Estimated by a model fitted to DFT

Crystal, Symmetry, Case, Method, "Binding energy of the complex (neutral defects, energy cost of separating the pair) [eV]"
4H-SiC, P63mc, Be on C's site next to S on C's site, surrogate DFT-HSE06, 5.04